- Cu(111)–ML GaS interface: ML-r²SCAN+rVV10 unrelaxed work of separation 0.61 J/m²
- monoclinic tin(II) pyrophosphate (Sn2P2O7) (space group C2/m): ML-DFT (r2SCAN) predicted band gap 3.27 eV
- tetragonal Se5V2Sb (space group I4/mcm): ML-DFT (r2SCAN) formation energy -0.65 eV/atom
- tetragonal ScPd2In7(001) surface (space group I4/mmm): ML-DFT (r2SCAN) adsorption energy of OOH by r2SCAN 2.97 eV